| Compound | Symmetry | Theory | Cohesive energy [eV/atom] |
|---|---|---|---|
| AuRh₄NbMg₄ | Cmmm | ML-DFT-r2SCAN | 4.39 |
| Ni₂Hf₄O | C2/m | ML-DFT-r2SCAN | 6.51 |
| Be₆Te₂Se₂SO | I-4 | ML-r2SCAN+rVV10 | 4.33 |
| Pt₂GaThC₃ | P-42₁c | ML-DFT-r2SCAN | 6.48 |
| La4Ag5Pt2 | P2/m | ML-DFT-r2SCAN | 4.32 |
| AgTa₂N | P-3m1 | ML-DFT-r2SCAN | 6.46 |
| CrNa₃N₃ | Cmc2₁ | ML-DFT-r2SCAN | 3.49 |
| L21 InCrCo₂ | - | ML-DFT-r2SCAN | 3.65 |